Surrogate-model predictions

Crystal & Symmetry & System & Functional & Result \\
\hline
monoclinic HfO2 & P21/c & Ti_Hf-Na_i pair & estimated HSE06 & defect-pair binding energy for Ti_Hf(0) + Na_i(+1) → Ti_Hf–Na_i(+1) 0.38 eV \\
3C-SiC & - & Sr on interstitial sites with charge +2 & estimated r2SCAN & migration barrier 2.31 eV \\
β-Ga2O3 & - & diffusing Ni interstitials, q = 0 & ML-HSE06 & diffusion barrier 0.37 eV \\
α-Al2O3 & R-3c & Fe_Al-Mn_i complex & estimated HSE06 & binding energy (positive if they attract) (Fermi level at the conduction band's bottom) 0.66 eV \\
α-quartz SiO2 & - & substitutional As on the Si site and Lu occupying one Si site side by side & ML-HSE06 & charge-conserving binding energy for As_Si(-1) + Lu_Si(-1) → As_Si–Lu_Si(-2) -0.34 eV \\